Ni(111) on V-ended V3Si(001) (A15 structure) by ML-r2SCAN+rVV10 (remark: this method failed a lab check) → work of separation 4.57 J/m²
ZrSiSe contact to ML GaTe by ML-r2SCAN+rVV10 → unrelaxed work of separation 0.28 J/m²
MnCoAl2(111) surface [P4/mmm, tetragonal] by ML-DFT-r2SCAN → adsorption energy of H by r2SCAN -0.66 eV
Nb8Sn [R-3] by ML-DFT-r2SCAN → bulk modulus 171 GPa